## Pd₃CaSr₂O₆(012) slab (#69), from the bulk band edges
ML-HSE results
conduction band minimum below the vacuum level: 2.34 eV

## Ni₄Co₄Si (#139)
ML-r²SCAN results
intensity reflection coefficient at 650 nm: 66.5 %

## Ba16ScInAg4 (P3)
ML-r²SCAN results
imaginary part of the dielectric function at 633 nm: 8.9

## Pd₂Zn₂BaO₇ (#44)
ML-r²SCAN results
magnitude of the hydrostatic piezoelectric strain constant: 3.87 pC/N

## Ni5CuGa3 (P63/mcm)
ML-r²SCAN results
intensity reflection coefficient at 633 nm: 57.5 %

## SrPdZn3 (I4mm)
ML-r²SCAN results
mean sound velocity vm: 1.83 km/s

## Ag3VSe3O (R3m), Cr on V's site, in the growth that favours it most
ML-r2SCAN+rVV10 with HSE06 band edges results
remark: further charges may be stable
charge-state 0 formation energy (EF at the VB maximum): 1.59 eV

## Mn₇Zr₃Hf₃ (#119)
ML-r²SCAN results
intensity reflection coefficient at 550 nm: 52.5 %

## CaSc2Ga9 (P4/mmm)
ML-r²SCAN results
Im ε_inter at ħω = 3 eV: 12.0

## Al₄SrO₇ (#15)
ML-r²SCAN results
zero-point energy: 86 meV/atom

## GaMoMn(110) slab (#107)
ML-r²SCAN results
mean in-plane tensile surface stress: 2.11 N/m

## MnCrSi (Pnma)
ML-r²SCAN results
ħω_p (max): 2.61 eV

## W₅Zr₃ (#63)
ML-r²SCAN results
real part of the relative permittivity at 633 nm: 0.4

## YAgAuZn (F-43m)
ML-r²SCAN results
fraction of daylight transmitted by a 10-nm-thick film: 50.4 %

## Bi₈Ga₃Gd₁₈Ba (#189)
ML-r²SCAN results
magnetization: 1.732 T

## Hf3Al3GaFeSi4 (Cmmm)
ML-r²SCAN results
E_coh with spin-orbit coupling: 5.01 eV per atom